Estimates, from a fitted model

For each compound: ML-estimated band gap E_g [electronvolts]; ML-estimated formation enthalpy [eV/atom]
Sr2Cu(IrO3)3 = 0.30 -1.56
MgAsSnSb (Cc) = 0.77 -0.29
AgGe(ZrSe3)2 = 1.15 -0.98
ErMoO4I0.7Cl0.3 = 2.40 -2.54
Ga2SiAg2Se6 (Cc) = 2.30 -0.56
Mg0.8Mn0.2Cl2 = 5.63 -2.06
Ba3Er1.95Dy0.05P4S16 = 3.29 -1.38
Er4Ge2S3O7 (I4_1/amd) = 3.36 -2.85
Er2W4O11 = 0.89 -2.63
Ag3K(MoO4)2 = 3.30 -1.48
RbHSe2O6F2 = 4.97 -1.22
Cs3YTe6Ir2 = 0.63 -0.83
Sm2NiO4 = 3.40 -3.02
RbAgSnO3 = 2.57 -1.44
Ba6Gd2SnSe11 = 2.11 -2.02
CdSe0.14S0.86 = 2.23 -0.77
KAs0.95O0.05 = 1.07 -0.54
CsPbBr0.8Cl2.2 = 2.75 -1.60
Y3AlO6 = 6.27 -3.84
Ge4P4Ta = 1.01 -0.25
Rb2In3AgTe6 = 1.23 -0.64
Bi2I3Nd3O12Se3 = 2.92 -1.87
Zn3P0.2As1.8 (P4_2/nmc) = 0.93 -0.28
As3RuO3 = 2.20 -1.04